Estimates for ideal, clean interfaces

hexagonal NbSe2(0001) with a β′-TaRu(101) overlayer was studied in ML-r²SCAN+rVV10, where its ideal work of separation equals 2.3 J m-2.